Ti4GeSi4N in C2/m was studied in ML-r2SCAN, where its estimated band gap equals 0.00 eV.

Ca5Se4S in Immm was studied in ML-r²SCAN+rVV10, where its estimated band gap equals 2.44 eV.

Within ML-r2SCAN, YFeRuP2 in I-4m2 is found to have an estimated band gap of 0.00 eV.

Within ML-r2SCAN, Ni7Sn in Fm-3m is found to have an estimated band gap of 0.00 eV.

Ca2AlGa7Si21Ni16 in P-3m1 was studied in ML-r2SCAN, where its estimated band gap equals 0.00 eV.

Within ML-r2SCAN, Sm2NiAu3Ga4 in P-4m2 (remark: 4f levels left out) is found to have an estimated band gap of 0.00 eV.

BaLu2O4 in P-6 was studied in ML-r2SCAN, where its estimated band gap equals 3.31 eV.

MnCO4·2H2O in P2_1/c was studied in ML-r²SCAN+U, where its estimated band gap equals 1.94 eV.

Within ML-r2SCAN, Ti5Al4P2 in P-3m1 is found to have an estimated band gap of 0.00 eV.

Ce2BiH3 in C2/m was studied in ML-r2SCAN, where its estimated band gap equals 0.16 eV.

VZrMo2S8 in Pmm2 was studied in ML-r²SCAN+D4, where its estimated band gap equals 0.00 eV.

YSc3Au8 in P3m1 was studied in ML-r2SCAN, where its estimated band gap equals 0.00 eV.